Zn4GaAuSe2S6 [P2/c], at 300 K
functional: ML-DFT-r2SCAN
phonon thermal conductivity for a grain size of 100 nm: 1.87 W/m·K

Mg6Ge9S16O8 [P2_1], 300 K
functional: ML-r2SCAN+rVV10
phonon thermal conductivity for a grain size of 100 nm: 2.00 W/m·K

TiP2O7 [P2_1], 300 K
functional: ML-r2SCAN+U
phonon thermal conductivity for a grain size of 100 nm: 2.15 W/m·K

NaMnV2O6 [C2/c], at 300 K
functional: ML-r2SCAN+U
phonon thermal conductivity for a grain size of 100 nm: 2.50 W/m·K